ML-DFT (r2SCAN) predicts that Co$_3$IrSc$_2$ (space group R$\bar{3}$m, No. 166) has a plasma frequency of 3.5 eV.